All results below come from a machine-learned surrogate that estimates what the named method would give; none is a calculation or measurement. Some random noise has been added.

Question: For the Sc-on-Si substitution with substitutional As on the C site as its nearest neighbour in 4H-SiC, what is the neutral binding energy (referenced to the two isolated neutral defects, positive if pairing is favoured) in surrogate HSE06? Answer: 2.1 eV.
Note on a defect pair in ZnS with an interstitial Na atom next to an extra Mo atom between lattice sites (remark: all defects neutral): binding energy with surrogate HSE06 is 0.9 eV.
As for the O_i defect directly beside Y on the La sublattice in hexagonal La2O3, the neutral-pair binding energy with surrogate HSE06 comes out at 0.3 eV.
Surrogate HSE06 puts the defect-pair binding energy (all species neutral, positive for attraction) for a pair of adjacent defects in β-Ga2O3 comprising the B interstitial and one Cr atom in an interstitial position at 0.5 eV.
When one Zr atom adsorbed on the sheet and a single C adatom side by side in monolayer WS2 is treated with surrogate HSE06, the pair binding energy (energy of the isolated neutral defects minus that of the neutral pair) is 4.62 eV.
For the first-neighbour pair formed by Zr at a site normally held by C and one Li atom in place of a host C atom in C (Fd-3m), the neutral binding energy (referenced to the two isolated neutral defects, positive if pairing is favoured) at the surrogate HSE06 level of theory is about 6.1 eV.
Our surrogate HSE06 estimate of the binding energy (neutral pair relative to its separate neutral parts, positive if bound) for an interstitial Cu atom directly beside a single H atom replacing O in zircon, ZrSiO4 is 2.7 eV.
The entry for an interstitial Ru atom immediately neighbouring Br occupying one Sb site in zinc-blende GaSb (remark: all defects neutral) records the surrogate HSE06 defect-defect binding energy as 1.0 eV.
According to surrogate HSE06, the pair binding energy (energy of the isolated neutral defects minus that of the neutral pair) for Ge occupying one Ti site and the Au_i defect on neighbouring sites in SrTiO3 equals 0.2 eV.
Going by surrogate HSE06, the pair binding energy for Ca at a site normally held by Si immediately neighbouring Re substituting for Si in Si3N4 (P63/m) (remark: all defects neutral) should be 3.6 eV.
With the surrogate HSE06 functional, the neutral-state binding energy for an extra Al atom between lattice sites with Mg on the Zr sublattice as its nearest neighbour in HfZrO4 works out to 7.2 eV.
The surrogate HSE06 binding energy (drop in energy from two distant neutral defects to one neutral pair) for the S_O substitutional defect next to interstitial Au in polar orthorhombic HfO2 is 0.30 eV.
The surrogate HSE06 prediction for the pair binding energy (energy of the isolated neutral defects minus that of the neutral pair) of the Sb-on-O substitution and an extra Zn atom between lattice sites in adjacent positions in the SiO2 lattice is 3.9 eV.
If surrogate HSE06 is used for C at a site normally held by O and one Be atom in place of a host Sr atom side by side in tetragonal SrTiO3 (remark: all defects neutral), the resulting defect-defect binding energy is about -0.17 eV.
Going by surrogate HSE06, the binding energy (drop in energy from two distant neutral defects to one neutral pair) for a defect pair in 4H-SiC with an extra Cu atom between lattice sites next to La on the Si sublattice should be 2.8 eV.
For one Ag atom in an interstitial position and the Ag interstitial in adjacent positions in the diamond lattice, the surrogate HSE06 pair binding strength (energy by which the neutral pair lies below its separate neutral constituents) is 2.57 eV.
Surrogate HSE06 puts the binding energy (separated minus paired, all defects neutral) for orthorhombic Si2N2O containing a single Mn interstitial and the S interstitial as nearest neighbours at about 4.5 eV.
